Estimated by a model fitted to DFT

YCo₅ (0001) (P6/mmm) on top of Ni₃Ge (100) (Pm-3m) by estimated r2SCAN+rVV10 → work of separation 4.55 J/m²